Surrogate-model predictions

Crystal; Symmetry; Case; Method; Remark; Result
alpha-alumina; -; pair made of Ni in an interstitial position and an As substitutional on Al (Ni_i–As_Al); ML-predicted HSE06; -; binding energy (positive if they attract) (As_Al(-2) + Ni_i(-1) → As_Al–Ni_i(-3)) 1.52 eV
zincblende gallium arsenide; -; pair made of a Mg substitutional on Ga and a Cu substitutional on Ga (Mg_Ga–Cu_Ga); ML-estimated HSE06; -; binding energy (positive if they attract) (Cu_Ga(-1) + Mg_Ga(-1) → Cu_Ga–Mg_Ga(-2)) -0.18 eV
monoclinic HfO2; P21/c; Y on Hf's site next to interstitial O; ML-estimated HSE06; -; binding energy (positive if they attract) (between neutral defects) 1.08 eV
rutile GeO2; P42/mnm; Na on Ge's site next to Sn on Ge's site; surrogate HSE06; -; binding energy (positive if they attract) (between neutral defects) 0.15 eV
4H-silicon carbide; P63mc, #186; pair made of O in an interstitial position and Cr in an interstitial position (O_i–Cr_i); surrogate HSE06; -; binding energy (positive if they attract) (Cr_i(+1) + O_i(0) → Cr_i–O_i(+1)) 1.22 eV
beta-gallium oxide; -; pair made of an In substitutional on Ga and an As substitutional on Ga (In_Ga–As_Ga); ML-HSE06; shallow levels aren't counted; transition level above valence band (+2/0) 2.89 eV
alpha-quartz silica; -; pair made of Fe in an interstitial position and a Mg substitutional on Si (Fe_i–Mg_Si); estimated HSE06; -; binding energy (positive if they attract) (Mg_Si(-2) + Fe_i(0) → Mg_Si–Fe_i(-2)) 0.53 eV
zincblende gallium phosphide; -; pair made of a Ga vacancy and an In substitutional on Ga (V_Ga–In_Ga); surrogate HSE06; shallow levels aren't counted; transition level above valence band (0/-1) 0.52 eV
GaN; P63mc; I migration by the interstitial mechanism, wurtzite, charge +1; ML-predicted r2SCAN; -; migration barrier 1.16 eV
c-silicon; -; pair made of a substitutional Ti impurity and a substitutional Sb impurity (Ti_Si–Sb_Si); ML-HSE06; -; binding energy (positive if they attract) (Sb_Si(+1) + Ti_Si(0) → Sb_Si–Ti_Si(+1)) 0.18 eV
baddeleyite (zirconia); -; pair made of an O self-interstitial and an Y substitutional on Zr (O_i–Y_Zr); ML-estimated HSE06; -; binding energy (positive if they attract) (Y_Zr(-1) + O_i(0) → Y_Zr–O_i(-1)) 0.28 eV
tungstenite (tungsten disulfide); P63/mmc, #194; pair made of a Na substitutional on W and a N substitutional on S (Na_W–N_S); ML-estimated HSE06; -; binding energy (positive if they attract) (N_S(-1) + Na_W(-1) → N_S–Na_W(-2)) 0.2 eV
diamond (carbon); -; pair made of a substitutional Co impurity and a substitutional As impurity (Co_C–As_C); surrogate HSE06; shallow levels aren't counted; transition level above valence band (+2/+1) 0.31 eV